Source of all values: a machine-learned model estimating the named method's output, not calculations or measurements. Some random noise has been added.

System: the amorphous ScTaO4/SiGe(001) heterointerface hosting a single Te atom replacing Si (remark: an idealized interface; a learned potential made the glass); functional: ML-r2SCAN; interfacial segregation energy (energy at the preferred interface site, taking the semiconductor interior as zero): -2.5 eV.
When the In(101)-on-cubic perovskite-type SrMoO3(110) interface carrying F at 0.67 monolayer coverage (remark: not checked against measurements) is treated with ML-r2SCAN, the work of adhesion (energy per area to part the interface into relaxed surfaces, leaving the impurity where the energy is lower) is about 0.3 J/m².
Checked the ML-r2SCAN work of adhesion (energy per area to part the interface into relaxed surfaces, leaving the impurity where the energy is lower) for an interface holding H impurities at 8.8e14 cm⁻² between Bi(0001) and Al-ended Nb2AlC(0001) (211 MAX structure) (remark: not checked against measurements) and got 0.4 J/m².
Checked the ML-r2SCAN segregation energy per dopant atom for the W interstitial where Y3Si5 meets Ge(111) (remark: an idealized interface) and got -1.8 eV.
Using ML-HSE06, we find that the interstitial binding energy (relative to the existing neutral cluster and a distant neutral interstitial, positive if bound) for the Nb interstitial bound to the vacancy-centred B4V cluster in Si is about 3.6 eV.
ML-r2SCAN | one Mg atom in place of a host Si atom where Rh2Ge meets Si(001) (remark: an idealized interface) | segregation energy (negative when the best interface site is more stable than a site inside the semiconductor) | about -3.00 eV
Next is the Ag(111)-on-C-ended tungsten carbide-type WC(0001) interface carrying 0.71 ML of N (remark: not checked against measurements), where ML-r2SCAN puts the interfacial work of separation (both surfaces relaxed, impurity retained by the one that binds it more strongly) at 1.05 J/m².
We report the ML-r2SCAN interfacial work of separation for Co(0001) deposited over C at 0.73 monolayer coverage on TiO2-ended cubic perovskite-type SrTiO3(001) (remark: not checked against measurements) as 0.7 J/m².
We report the ML-HSE06 pairing energy (isolated neutral defects minus neutral pair, positive if bound) for the nearest-neighbour pair of substitutional Ru on the Si site and Cr at an interstitial site in Si (Fd-3m) as about 2.2 eV.
According to ML-r2SCAN, the interface segregation energy (lowest-energy interface site minus semiconductor bulk site) for an interstitial B atom at the interface that Si(111) forms with BeAu (remark: an idealized interface) equals about -2.2 eV.
According to ML-HSE06, the total binding energy (neutral cluster relative to all its separate neutral parts, positive if bound) for the S4V cluster in Si equals 10.97 eV.
The ML-r2SCAN segregation energy (best interface site versus semiconductor bulk, negative values favour pile-up) for interstitial Sc at the interface of VSi2 (CrSi2 type) on Ge(111) (remark: an idealized interface) is about -1.8 eV.
For a system consisting of anatase TiO2 with interstitial Mo sitting right next to substitutional Cl on the O site, the ML-HSE06 pair stabilization energy (energy saved by combining two neutral defects into a neutral complex) is -0.7 eV.
Estimated binding energy (neutral pair relative to its separate neutral parts, positive if bound) for the Te_O substitutional defect paired with an extra B atom between lattice sites at nearest-neighbour distance in rutile TiO2 (ML-HSE06): about -1.2 eV.
With ML-r2SCAN, the energy of segregation (dopant at the optimal interface site minus dopant in the semiconductor) for the P-on-Ge substitution in the interfacial region of NiSi2 (fluorite type)/Ge(001) (remark: an idealized interface) is about -1.3 eV.
Here the defect-pair binding energy (all species neutral, positive for attraction) for a single H interstitial and a vacancy on the Zn sublattice side by side in zinc-blende ZnTe is given by ML-HSE06 as 3.07 eV.
The ML-r2SCAN functional places the best-site segregation energy for an interstitial Zn atom at the junction of PtGe and Si(001) (remark: an idealized interface) at -2.5 eV.
At the ML-r2SCAN+rVV10 level, the impurity-modified work of separation for a layer of RuAl(110) on a substrate of CrB-type NbB(111) with an amount of B equivalent to 2/3 ML sandwiched between them (remark: this method has passed no lab check, and failed one on pairs that react) is about 4.07 J/m2.
